formula, symmetry, theory, efficiency of an ideal solar cell 0.5 μm thick by direct absorption [%]
Be₃K₂S₅, "Pbam, #55", ML-r2SCAN+rVV10 shifted to the HSE06 gap, 0
zinc molybdenum oxide, "I4̄, #82", ML-r2SCAN shifted to the HSE06 gap, 0
AcPo₂Rb, "R3̄m, #166", ML-r2SCAN+rVV10 shifted to the HSE06 gap, 10
Br₁₂Cl₂Cu₂FRb₅Th₂, "P2/c, #13", ML-r2SCAN+rVV10 shifted to the HSE06 gap, 0
Cs2HgF5, P21, ML-r2SCAN shifted to the HSE06 gap, 14
Bi₃GaTe₆, "Cmc2₁, #36", ML-r2SCAN+rVV10 shifted to the HSE06 gap, 18
Ba3ZnTiWO9, P3m1, ML-r2SCAN shifted to the HSE06 gap, 0
RaY2ZnSe5, I4/mcm, ML-r2SCAN+rVV10 shifted to the HSE06 gap, 11
O₈P₂Rb₂Ti, "P2₁2₁2₁, #19", ML-r2SCAN shifted to the HSE06 gap, 0
CsFe₄HC₁₃Sn₁₃, "Cc, #9", ML-r2SCAN+rVV10 shifted to the HSE06 gap, 20
Gd₆Hf₂S₁₄Zn, "P3, #143", ML-r2SCAN shifted to the HSE06 gap, 6
RbSSbSe, "P1̄, #2", ML-r2SCAN+rVV10 shifted to the HSE06 gap, 14
Er₂O₁₂S₃, "Pbcn, #60", ML-r2SCAN shifted to the HSE06 gap, 0
O₂₄PbPu₄Ra₈Si₃, "P3̄m1, #164", ML-r2SCAN shifted to the HSE06 gap, 3
F₄FeTl₂, "I4/mmm, #139", ML-r2SCAN+U shifted to the HSE06 gap, 2
Cl₁₅Hf₆P, "Im3̄m, #229", ML-r2SCAN shifted to the HSE06 gap, 24